β-Al0.75In0.5Ga0.75O3/β-AlGaO3 heterostructure on β-Al0.75Ga1.25O3(−201) | an ML model of a dielectric-dependent hybrid + spin-orbit coupling (remark: this method failed a lab check) | band offset CBM(second layer) − CBM(first layer): 0.77 eV
Zn(0001) deposited on LiNbO3(11−20) | ML-r²SCAN+rVV10 with HSE06 band edges | n-type barrier height: 0.55 eV